Surrogate-model predictions for materials that may not exist (not calculations)

a-Si0.55Y0.36Zn0.09O1.73 was studied in ML-r²SCAN with HSE06's shift (remark: a learned potential made the glass; this method failed a lab check), where its estimated Tauc gap equals 6.0 eV.
a-Ge19Sb25Se56 was studied in ML-r²SCAN with HSE06's shift (remark: a learned potential made the glass; this method failed a lab check), where its estimated Tauc gap equals 1.2 eV.